# Learned estimates of DFT results for real and hypothetical materials

With ML-DD-RSH-CAM, we obtain for the V_Ag defect in tetragonal Ga2AgPS2 [I-4m2] (remark: further charges may be stable) a trap level Et − Ev (0/1-) of 0.13 eV.

With ML-DFT-r2SCAN, we obtain for the (111) surface of Ca2RhSi2 [C2/m] a surface energy γ of 0.92 J/m^2.

Calculations on monoclinic PtBr2O5 [P2/m] with ML-DFT-r2SCAN yield a predicted Eg of 1.06 eV.

With ML-DFT-r2SCAN, we obtain for glassy Ge40Te47Se13 (remark: a learned potential made the glass) an ε(0) of 24.5.

Calculations on WC-type MoP (10-10) on top of sillenite Bi12SiO20 (110) with ML-r2SCAN+rVV10 with HSE06 band edges (remark: this method failed a lab check) yield an n-type Schottky barrier of 1.58 eV.

Calculations on monoclinic Au9W2Pd3Co6 (201) [P21/m] with ML-DFT-r2SCAN yield a vacuum work function of 5.00 eV.

Calculations on amorphous Sb11Te12Ge7Se70 with an ML model of a learned potential yield a density ρ of 4.66 g/cm³.

Calculations on the neutral Vac_N defect in trigonal V3Nb10Ti30N28 [P-31m] (N-rich) with ML-r2SCAN+rVV10 yield a defect formation energy of 2.95 eV.

With ML-DFT-r2SCAN, we obtain for monoclinic Rh6Ir10Fe6In9Sr (20-1) [Cm] a vacuum work function of 3.93 eV.

Calculations on rhombohedral VAlIn2O6 [R3] with ML-r2SCAN+U and HSE06 yield a high-frequency relative permittivity of 4.16.

Calculations on the In0.4375Ga0.5625As0.625P0.375–Al0.5Ga0.5As0.4375P0.5625 heterointerface on a (001) GaAs substrate with ML-HSE06+SOC (remark: this method failed a lab check) yield a valence band offset of In0.4375Ga0.5625As0.625P0.375 with respect to Al0.5Ga0.5As0.4375P0.5625 of 0.41 eV.

Calculations on K3Sc3UTe8 [R-3m] with ML-r2SCAN+rVV10 yield a hole eff. mass of 2.65 m_e.

Calculations on Ba2O(TeO4) [C2/m] with ML-DD-r2SCANH with spin-orbit coupling yield a predicted Eg of 4.99 eV.

Calculations on Ag3Cu3P2S8 [P1] with ML-DFT-r2SCAN yield a static relative permittivity of 9.8.

Calculations on the SrZr0.5Sn0.5O3–Ba0.5Pb0.5Zr0.75Ge0.25O3 heterointerface on a (001) PbSnO3 substrate with an ML model of a dielectric-dependent hybrid+SOC (remark: this method failed a lab check) yield a conduction band offset of Ba0.5Pb0.5Zr0.75Ge0.25O3 with respect to SrZr0.5Sn0.5O3 of -1.26 eV.

With ML-DFT-r2SCAN, we obtain for glassy Si0.73Al0.27O1.093N0.514 (remark: a learned potential made the glass) a predicted band gap including tail states of 3.78 eV.